Machine-learning estimates, not calculations

We ran estimated HSE06 on the niobium-copper pair (Nb(Hf)–Cu(Hf)) in ferroelectric orthorhombic HfO2 and found that its E_b for neutral defects (energy released on pairing) is 3.35 eV.

When the zirconium-fluorine pair (Zr(Ga)–F(O)) in β-Ga2O3 is calculated with ML-HSE06, the E_b for F(O)⁺¹ + Zr(Ga)⁺¹ -> (F(O)-Zr(Ga))⁺² (energy released on pairing) is -0.62 eV.

We ran estimated HSE06 on Ge on Y's site next to interstitial Be in cubic Y2O3 (Ia-3) and found that its E_b for Ge(Y)⁻³ + Be(i)⁰ -> (Ge(Y)-Be(i))⁻³ (energy released on pairing) is 1.69 eV.

We ran ML-HSE06 on Hf on Cd's site next to In on Cd's site in zinc-blende CdTe (F-43m) and found that its E_b for Hf(Cd)⁺² + In(Cd)⁺¹ -> (Hf(Cd)-In(Cd))⁺³ (energy released on pairing) is -0.47 eV.

When the lanthanum-hafnium pair (La(In)–Hf(Ga)) in ZnGaInO4 (#10) (ordered alloy) is calculated with ML-estimated HSE06, the E_b for E_F at midgap (energy released on pairing) is 0.13 eV.

We ran ML-estimated HSE06 on the niobium-potassium pair (Nb(Mg)–K(Mg)) in rock salt MgO and found that its E_b for neutral defects (energy released on pairing) is 5.15 eV.

When the potassium-strontium pair (K(i)–Sr(Zn)) in wurtzite ZnO is calculated with ML-predicted HSE06, the E_b for Sr(Zn)⁰ + K(i)⁺¹ -> (Sr(Zn)-K(i))⁺¹ (energy released on pairing) is 0.07 eV.

When As on Si's site next to Cl on C's site in 3C-SiC (F-43m) is calculated with surrogate HSE06, the E_b for As(Si)⁺¹ + Cl(C)⁺² -> (As(Si)-Cl(C))⁺³ (energy released on pairing) is -0.73 eV.

We ran ML-estimated HSE06 on a substitutional Mn impurity complexed with a substitutional Co impurity in diamond (C) and found that its E_b for Co(C)⁻¹ + Mn(C)⁻¹ -> (Co(C)-Mn(C))⁻² (energy released on pairing) is 1.59 eV.

We ran ML-HSE06 on the calcium-arsenic pair (Ca(Al)–As(N)) in w-AlN and found that its E_b for As(N)⁺² + Ca(Al)⁺¹ -> (As(N)-Ca(Al))⁺³ (energy released on pairing) is 2.43 eV.

When the strontium-sulfur pair (Sr(Hf)–S(O)) in ordered Hf0.5Zr0.5O2 (#7) (ordered alloy) is calculated with surrogate HSE06, the E_b for Fermi level at the host's own trapped hole's level (energy released on pairing) is 0.63 eV.

When the complex formed by a vanadium interstitial defect and antimony on a lattice site in c-Si is calculated with surrogate HSE06, the E_b for Sb(Si)⁺¹ + vanadium(i)⁺¹ -> (Sb(Si)-vanadium(i))⁺² (energy released on pairing) is -0.2 eV.